Machine-learning estimates, not calculations

polar orthorhombic HfO2, substitutional Al on the Hf site and As occupying one O site on neighbouring sites / estimated HSE06 / fixed-charge binding energy (q = 0): 1.46 eV
wurtzite GaN (P63mc), nearest-neighbor pair of an O atom at an interstitial site and Zn substituting for Ga / ML-HSE06 / binding energy of the complex formed via Zn_Ga(-1) + O_i(-2) → Zn_Ga–O_i(-3): -0.94 eV
silicon, Ge_Si-V_Si pair / ML-HSE06 / binding energy for all-neutral constituents: 0.43 eV
4H-SiC, nearest-neighbor pair of a Ru_Si substitution and substitutional P on the C sublattice / ML-estimated HSE06 / Fermi-level-dependent binding energy at the conduction band's bottom: 1.18 eV
monoclinic Ga2O3, complex of lithium replacing a gallium atom and phosphorus replacing an oxygen atom / surrogate HSE06 / complex binding energy, Li_Ga(-2) + P_O(-1) → Li_Ga–P_O(-3): -0.97 eV